{"compound": "CdP2", "space_group": "I4122", "system": "Ge on P's site", "method": "ML-DD-RSH-CAM", "remark": "further charges may be stable", "ε(+1/0) − Ev [eV]": 0.23}
{"compound": "ordered Cd0.125Zn0.875Te", "space_group": "F-43m", "system": "point defect Te_Cd", "method": "ML-r2SCAN with HSE06 band edges", "remark": "further charges may be stable", "ε(+1/0) − Ev [eV]": 0.53}
{"compound": "CdGaON", "space_group": "Pca21", "system": "point defect O_N", "method": "ML-HSE06", "remark": "further charges may be stable", "ε(+1/0) − Ev [eV]": 1.62}
{"compound": "SrSi7P10", "space_group": "P1", "system": "point defect Li_Sr", "method": "ML-HSE06", "remark": "further charges may be stable", "ε(+1/0) − Ev [eV]": 0.26}
{"compound": "BiRuSe", "space_group": "P21/c", "system": "point defect K_Se", "method": "ML-DD-RSH-CAM", "remark": "further charges may be stable", "ε(+1/0) − Ev [eV]": 0.24}
{"compound": "CdTe", "space_group": "P3221", "system": "interstitial Cd", "method": "ML-HSE06", "remark": "further charges may be stable", "ε(+1/0) − Ev [eV]": 1.11}
{"compound": "nickel orthosilicate", "space_group": "Cmmm", "system": "point defect F_O", "method": "ML-r2SCAN with HSE06 band edges", "remark": "further charges may be stable", "ε(+1/0) − Ev [eV]": 3.91}
{"compound": "C9H16O5S", "space_group": "P21", "system": "point defect Vac_S", "method": "ML-r2SCAN+rVV10 with HSE06 band edges", "remark": "further charges may be stable", "ε(+1/0) − Ev [eV]": 0.89}
{"compound": "Mg5SiSb2", "space_group": "I-4m2", "system": "point defect C_Si", "method": "ML-r2SCAN+rVV10 with HSE06 band edges", "remark": "further charges may be stable", "ε(+1/0) − Ev [eV]": 0.01}
{"compound": "Na14Cd2O9", "space_group": "P-3", "system": "point defect C_O", "method": "ML-r2SCAN with HSE06 band edges", "remark": "further charges may be stable", "ε(+1/0) − Ev [eV]": 2.39}
{"compound": "Be2Si2AsP3", "space_group": "C2", "system": "Al on Be's site", "method": "ML-r2SCAN with HSE06 band edges", "remark": "further charges may be stable", "ε(+1/0) − Ev [eV]": 1.63}
{"compound": "gallium(III) sulfide", "space_group": "Imm2", "system": "point defect F_S", "method": "ML-HSE06", "remark": "further charges may be stable", "ε(+1/0) − Ev [eV]": 1.59}
{"compound": "ordered Sc0.25Ga0.75N", "space_group": "Cm", "system": "point defect O_N", "method": "ML-r2SCAN with HSE06 band edges", "remark": "further charges may be stable", "ε(+1/0) − Ev [eV]": 3.34}
{"compound": "Cd3ZnTe4", "space_group": "P-43m", "system": "interstitial Te", "method": "ML-r2SCAN+rVV10 with HSE06 band edges", "remark": "further charges may be stable", "ε(+1/0) − Ev [eV]": 0.33}
{"compound": "rhombohedral potassium scandium sulfide KScS2", "space_group": "R-3m", "system": "substitutional thulium on the potassium site", "method": "ML-HSE06", "remark": "further charges may be stable; 4f levels left out", "ε(+1/0) − Ev [eV]": 2.78}
{"compound": "Sc2BiSbSe2S4", "space_group": "P-62m", "system": "point defect As_Se", "method": "ML-DD-RSH-CAM", "remark": "further charges may be stable", "ε(+1/0) − Ev [eV]": 0.10}